Machine-learned estimates follow: all values approximate what the named method would give, and none is a calculation or measurement. Some random noise has been added.

For substitutional Zn located at the SiGe(001)/MoB boundary (remark: an idealized interface), the segregation energy (best interface site versus semiconductor bulk, negative values favour pile-up) at the ML-predicted r²SCAN level of theory is -1.34 eV.
Modelling Mn on Si's site next to Ta on Ge's site in zinc-blende SiGe (F-43m, an ordered alloy) with ML-predicted HSE06, one finds that the binding energy Eb (energy cost of separating the pair) for neutral defects is 2.6 eV.
ML-predicted r²SCAN bulk-to-interface transfer energy (dopant energy at the best interface site minus that in the semiconductor) for the Be_Si substitutional defect located at the Si(001)/NbAu₂ boundary (remark: an idealized interface): about -1.8 eV.
In the case of the Vac_Si–Y_Si pair in zinc-blende SiGe (alloy in an ordered configuration), the association energy for neutral pair from neutral constituents (positive = bound) from ML-predicted HSE06 is 3.0 eV.
We report the ML-predicted r2SCAN+rVV10 impurity-modified work of separation for Rh(111)/tetragonal zirconia-type HfO₂(001) with 9.2 atoms of N per square nanometre between film and substrate (remark: this method failed a lab check: a work of adhesion's change between two substrates) as about 0.7 J m-2.
For the Mo_i–Sc_i pair in CuAu-I ordered In0.5Ga0.5As (an ordered alloy), the E_bind for neutral pair from neutral constituents (positive if bound) expected from ML-predicted HSE06 is about 1.2 eV.
Property: E_b (positive = bound) for neutral pair from neutral constituents; system: the Hf_Ge-Pd_Ge associate in diamond-cubic germanium (Fd-3m); ML-predicted HSE06 value: 1.17 eV.
The ML-predicted r²SCAN data give the best-site segregation energy for an interstitial Ru atom at the plane of contact between HfGe and Si(001) (remark: an idealized interface) as -1.8 eV.
Within the ML-predicted HSE06 approximation, the binding energy for neutral pair from neutral constituents (energy cost of separating the pair) for La on Ge's site next to Te on Ge's site in diamond-cubic Ge (Fd-3m) takes the value 2.5 eV.
The ML-predicted HSE06 number for the binding energy (neutral defects, positive means attraction) of a complex of a substitutional F dopant and interstitial Pt in elemental silicon (Si) is 3.0 eV.
For S at a site normally held by Si at the buried interface of Ni₂Si-covered SiGe(110) (remark: an idealized interface), the ML-predicted r²SCAN interfacial segregation energy is -1.9 eV.
